Properties predicted by machine learning for real and hypothetical materials (not calculations).

- Pa3FeTh (space group I4mm): ML-r2SCAN shear modulus 43.3 GPa
- BaSc2Te4 (space group Pnma), Rh on Sc's site, in the growth that favours it most: ML-r²SCAN+rVV10 with HSE06 band edges (remark: further charges may be stable) defect formation energy E^f for a mid-gap Fermi level 0.93 eV